Neural-network predictions for known or invented materials (not simulated directly)

[ML-HSE06 + spin-orbit coupling] interface of Cd₀.₅₆₂₅Zn₀.₄₃₇₅Se with AlSb₀.₁₈₇₅P₀.₈₁₂₅ on GaP(001) (remark: this method failed a lab check): conduction band lineup (AlP₀.₈₁₂₅Sb₀.₁₈₇₅ measured from Zn₀.₄₃₇₅Cd₀.₅₆₂₅Se) = 0.14 eV
[ML-r2SCAN+rVV10] dimercury difluoride (HgF) in I4/mmm: m_h = 1.13 mₑ
[ML-r2SCAN meta-GGA] alpha-elemental tantalum, dilute limit of W doping: solution enthalpy referenced to the pure solute element = -0.17 eV
[ML-r2SCAN meta-GGA] crystalline Pd₃Ta deposited on a-ZrO₂ (remark: a learned potential made the glass; this method failed a lab check): effective work function of the metal on the dielectric = 4.20 eV
[ML-r2SCAN meta-GGA] Li₄PdIrO₆ in C2: m_e* = 6.9 mₑ
[ML-r2SCAN+rVV10] La₃Pd₂Sb₄ in I4/mmm: estimated energy gap = 0.00 eV
[ML-r2SCAN with HSE06 band edges] Cr₃Si/AlGaN₂(101̄0) metal-semiconductor junction (remark: this method failed a lab check): n-type SBH = 1.72 eV
[ML-r2SCAN+U] Ra₂Cu₂CrF₁₂ in P1̄: formation energy per atom = -2.99 eV per atom